formula & space group & case & theory & γ$_{surf}$ [J m-2] \\
\hline
trigonal Ta$_2$CAs$_2$(0001) surface & P$\bar{3}$m1 & - & ML-r²SCAN & 0.06 \\
ScMgO2Br & Amm2 & (102) surface & ML-r2SCAN+D4 & 0.83 \\
orthorhombic Rb$_2$NiMnS$_4$(001) surface & Fddd & - & ML-r2SCAN+rVV10 & 0.22 \\
trigonal Na$_3$C$_2$As(01$\bar{1}$2) surface & P3m1 & - & ML-r²SCAN & 0.32 \\